Surrogate-model predictions

Formula  Functional  Remark  Interfacial work of separation [J m⁻²]
Pm-3m BaNbO3(111) on Fd-3m Ge(110)  ML-r2SCAN+rVV10  this method failed a lab check: work of separation  2.7
P-3m1 ZrTe2(0001) on Pnma PtGe(011)  ML-r2SCAN+rVV10  -  0.5
film of HfIr3(111) (Pm-3m) on La4Ti3O12(01-12) (R-3)  ML-r2SCAN+rVV10  this method failed a lab check: work of separation  1.9
Ir(001)–Ni2Si(100) interface  ML-r2SCAN+rVV10  this method has passed no lab check, and failed one on pairs that react  4.6
film of CoSn2(101) (I4/mcm) on ScNiSb(110) (F-43m)  ML-r2SCAN+rVV10  this method failed a lab check: work of separation  2
film of CuGaO2(01-12) (R-3m) on MgO(100) (Fm-3m)  ML-r2SCAN+rVV10  -  1.5
film of Ag3Sn(001) (Pmmn) on ZrTe(10-10) (P-6m2)  ML-r2SCAN+rVV10  -  0.7
film of LuIr2(111) (Fd-3m) on W(100) (Im-3m)  ML-r2SCAN+rVV10  -  5.5
P6/mmm HfB2(0001) on P63/mmc ZrNi3(0001)  ML-r2SCAN+rVV10  -  5.6
film of ZrN(100) (Fm-3m) on Ga2Se3(010) (Cc)  ML-r2SCAN+rVV10  this method failed a lab check: work of separation  1.4
film of Nb5N6(0001) (P63/mcm) on Bi2Te2Se(0001) (R-3m)  ML-r2SCAN+rVV10  this method failed a lab check: work of separation  1.5
film of MgB2(10-11) (P6/mmm) on BeO(11-20) (P63mc)  ML-r2SCAN+rVV10  this method failed a lab check: work of separation  0.6
Fd-3m HfMo2(100) on P-31m PbSb2O6(10-12)  ML-r2SCAN+rVV10  this method failed a lab check: work of separation  4.2
film of Cs2SnCl6(111) (Fm-3m) on KrF2(101) (I4/mmm)  ML-r2SCAN+rVV10  -  0.1
Be(0001)–Pd2Si(10−11) interface  ML-r2SCAN+rVV10  this method has passed no lab check, and failed one on pairs that react  2.6
film of Ti6O(0001) (P-31c) on Si(111) (Fd-3m)  ML-r2SCAN+rVV10  this method failed a lab check: work of separation  3.9
film of V(100) (Im-3m) on RbN3(100) (I4/mcm)  ML-r2SCAN+rVV10  this method failed a lab check: work of separation  1
film of MgAu(110) (Pm-3m) on LaRh2(110) (Fd-3m)  ML-r2SCAN+rVV10  -  2.5
Fd-3m LaPt2(100) on Pm-3m NbRh3(110)  ML-r2SCAN+rVV10  -  4.3
film of Sr(10-11) (P63/mmc) on PtSb(10-10) (P63/mmc)  ML-r2SCAN+rVV10  -  2
CoAl(110)–Si-terminated Ti3SiC2(0001) interface  ML-r2SCAN+rVV10  this method has passed no lab check, and failed one on pairs that react  3.8
Pt(111) on GeO2(100) (rutile structure)  ML-r2SCAN+rVV10  this method failed a lab check: a work of adhesion's change between two substrates  0.5
film of IrGe4(0001) (P3121) on LaCu2(0001) (P6/mmm)  ML-r2SCAN+rVV10  -  2.4
film of PtGe2(010) (Pnnm) on Mg2Si(110) (Fm-3m)  ML-r2SCAN+rVV10  this method failed a lab check: work of separation  1.7